{"formula": "Fe (110) coating on LaGaO₃ (100)", "xc": "ML-r2SCAN+rVV10 with HSE06 band edges", "electron Schottky barrier [eV]": 1.7}